1. Imma Zn2SnO4(010) [spinel (110)] on F-43m CdS(110): ML-r2SCAN+rVV10 (remark: this method failed a lab check) separation work 1.30 J/m^2
2. CuZn(110) on CaCO3(10−14) (calcite structure): ML-r2SCAN+rVV10 (remark: this method failed a lab check) ideal work of separation (W_sep) 0.52 J/m^2
3. Hg in W at 600 K: ML-DFT (r2SCAN) ΔG_seg at grain boundaries -1.77 eV
4. Mg₂TeO₅ (Cmcm): ML-G0W0 with spin-orbit coupling predicted bandgap energy 5.31 eV
5. LaZnN₂ (P6₃): ML-hybrid DFT (HSE06) ε_inf 7.35
6. ZnInGaO₄ (indium gallium zinc oxide) (R3m), hafnium atom occupying an indium lattice site: ML-r2SCAN with HSE06 band edges (remark: further charges may be stable) (+1/0) CTL above the VBM 2.99 eV
7. GeS2 (Fdd2): ML-r2SCAN and r2SCAN+rVV10 ε_inf 4.82
8. Cs₂EuCl₄ (I4/mmm): ML-r2SCAN+rVV10 hole eff. mass 19.2 mₑ
9. InAlP₂(001) with a Be overlayer: ML-DFT (r2SCAN) specific interface energy γi 1.43 J/m^2
10. Sc₂Ni₃Ge₂P (Imm2): ML-r2SCAN+rVV10 heat of formation -0.87 eV atom⁻¹
11. Sc2P2Se6 (Pc): ML-r2SCAN+rVV10 B0 26.9 GPa
12. Ba2RuNi3 (Immm), (001) surface: an ML model of the study of adsorption in HSE06 (starting from r2SCAN's structures) HSE06 adsorption energy of F -2.23 eV
13. a-ZnPbSnInOx (Zn:Pb:Sn:In = 37:27:25:11): ML-DFT (r2SCAN) (remark: a learned potential made the glass) low-frequency dielectric constant 17.0
14. Re(0001) on V-ended SrVO3(001) (cubic perovskite structure): ML-r2SCAN+rVV10 (remark: this method failed a lab check) ideal work of separation (W_sep) 2.50 J/m^2
15. (100) HfTiSi surface (Fmmm): ML-DFT (r2SCAN) surface energy 2.40 J/m^2
16. CaTcO₄Br (C2/m), paired Tc-on-Ca and Ca-on-Tc antisites, charge: 0: ML-DFT (r2SCAN) formation energy of a close antisite pair 5.10 eV
17. GaCa on amorphous ZrO2: ML-DFT (r2SCAN) (remark: a learned potential made the glass; this method failed a lab check) effective work function 3.53 eV
18. Gd4Cr4SiO20 (I41/a): ML-DFT (r2SCAN) (remark: without LO-TO splitting) maximum zone-center phonon frequency (no LO-TO splitting) 1002 1/cm
19. YZr3Mo5N8 (P2/m): ML-DFT (r2SCAN) B0 276 GPa
20. La₆In₅Sn (Immm): ML-DFT (r2SCAN) shear modulus 19.9 GPa
21. La₂LiPuS₅ (Cmc2₁): ML-hybrid DFT (HSE06) predicted bandgap energy 1.30 eV
22. Ba₄V₂O₉ (P3̄m1): ML-DFT (r2SCAN) electron band mass 6.9 mₑ
23. MgScGa₂ (Cmcm): ML-DFT (r2SCAN) B0 71 GPa
24. junction between BaTiO₃ and Pb₀.₅Sr₀.₅TiO₃, pseudomorphic on SrTiO₃(001): an ML model of a dielectric-dependent hybrid+SOC (remark: this method failed a lab check) hole barrier from BaTiO₃ into Sr₀.₅Pb₀.₅TiO₃ -0.84 eV